Within ML-r²SCAN, Hf2TiPt4 in R-3m, rhombohedral is found to have a permittivity at 633 nm (ε2) of 17.1.

Within ML-r2SCAN+rVV10, Rb2Na3Br5 in C2/m, monoclinic is found to have a hole density of states mass of 4.7 m_e.

ScTi3In2C2 in P3m1, trigonal was studied in ML-r²SCAN, where its resistivity times mean free path along best axis equals 14.2 ×10⁻¹⁶ Ω m².

Within ML-r2SCAN+rVV10, LiTi2MnC6 in P1, triclinic is found to have a states at Fermi level of 0.145 per eV per atom.

Within ML-HSE, SrMg5O6 in C2/m, monoclinic is found to have a net magnetic moment of 0.000 μB per atom.

Within ML-r2SCAN+rVV10, La6SiO5 in C2/m, monoclinic is found to have a resistivity times mean free path along worst axis of 20.5 ×10⁻¹⁶ Ω m².

Within ML-r²SCAN, Y2Ni4GaSn3 in P-4m2, tetragonal is found to have a reflectance (450 nm) of 38.4 %.

CsRbSc2O4 in Pc, monoclinic was studied in ML-r2SCAN+rVV10, where its volume equals 19.2 Å³ per atom.